# Estimates from a network trained on simulations for materials that may not exist

BCdSc [P-3m1]
functional: ML-r²SCAN+rVV10
estimated band gap: 0.0 eV

Al6Se12Te [Pnnm], temperature: 300
functional: ML-r2SCAN
mean lattice thermal conductivity with one isotope of each element at 300 K by the Boltzmann equation in r2SCAN: 2.6 W/(m K)

AgPd4Zn3 [I-43m]
functional: ML-r2SCAN
phonon-limited resistivity at 300 K: 4.1 μΩ cm

a-SiInOx (Si:In = 87:13)
functional: ML-r²SCAN+rVV10
remark: a learned potential made the glass
Young's modulus: 65 GPa

amorphous silicon hafnium oxide (Si0.94Hf0.06O2)
functional: an ML model of a learned potential
density: 2.4 g/cm³

iridium(111)/cobalt disilicide (110) interface
functional: ML-r²SCAN+rVV10
remark: this method failed a lab check
work of separation: 4.7 J/m²

a-Ge–As–Sb–Te–S (16 at.% Ge, 14 at.% As, 15 at.% Sb, 26 at.% Te and 29 at.% S)
functional: ML-r²SCAN+D3
remark: a learned potential made the glass
estimated gap without tail states: 1.4 eV

Ti(0001) on TiO2(100) (rutile structure)
functional: ML-r²SCAN+rVV10 with HSE06 band edges
electron barrier: 0.3 eV